Machine-learning estimates, not calculations

crystal & case & theory & result \\
\hline
c-Si & vanadium at an interstitial site neighboring manganese at an interstitial site & ML-HSE & complex binding energy for Fermi energy at the valence band edge (positive if bound) -0.2 eV \\
crystalline InGaZnO4, with Ga and Zn ordered in rows & complex of the Cr interstitial and substitutional N on the O site at nearest-neighbour separation & ML-predicted HSE06 & neutral binding energy 1.57 eV \\